Ni in Mo at 400 K
functional: ML-r²SCAN
grain boundary segregation free energy: -1.24 eV

Cu2GeSnSe4 (I-42m, #121), (001) surface plane
functional: an ML model of the study of adsorption in HSE06+D4 (starting from r2SCAN's structures)
HSE06-D4 adsorption energy of CO: -0.55 eV

RaCa2O3 (P-3m1, #164), (0001) surface plane
functional: ML-r²SCAN
surface energy σ: 0.61 J m⁻²

YWB4 (Pbam), at 300 K
functional: ML-r²SCAN
lattice thermal conductivity κ_pure of isotopically pure material: 45 W/m·K

Sr2LaCu2GaO7 (Ima2, #46)
functional: ML-r²SCAN
remark: without LO-TO splitting
highest phonon wavenumber at q = 0 (without LO–TO splitting): 684 cm^-1

Mg24PAs15 (R-3, #148), (40-41) surface plane
functional: ML-r²SCAN
ionization potential: 4.39 eV

amorphous Ti51Fe49 oxynitride with 47% N
functional: ML-r2SCAN with HSE06's shift
remark: a learned potential made the glass; this method failed a lab check
estimated optical band gap Eg from the Tauc plot: 2.94 eV

ScIn3F6 (I4/m)
functional: ML-HSE
estimated Eg: 2.78 eV

Sc2O2S (P63/mmc), Mg on O's site, in the growth that favours it most
functional: ML-r2SCAN with HSE06 band edges
remark: further charges may be stable
E_form (EF at midgap): 3.03 eV

Cs6In2Ag2Se3O13 (Fdd2, #43)
functional: ML-r²SCAN
compression modulus: 29.7 GPa

V (110)/Li2SiO3 (100) (lithium metasilicate structure) interface
functional: ML-r2SCAN+rVV10
remark: this method failed a lab check
interface separation energy: 0.83 J m⁻²

Zr3O (P6_322, #182)
functional: ML-r²SCAN
intraband plasma frequency: 2.54 eV

In2OsMoO8 (Cmmm)
functional: ML-r2SCAN+U
hole eff. mass: 2.16 m_0

GaSbO4 (P2/c, #13), neutral V(O) defect, O-rich
functional: ML-r2SCAN+rVV10
E_f: 3.74 eV

amorphous SiO2/HfO2 gate stack with 75% B–25% Po oxide dipole layer
functional: ML-r²SCAN
remark: a learned potential made the glass; this method failed a lab check; the HfO2 is largely crystalline
shift in threshold voltage: -0.756 V

HfZr2Ir5Si2 (P4/mbm, #127)
functional: ML-r²SCAN
intraband plasma frequency: 3.96 eV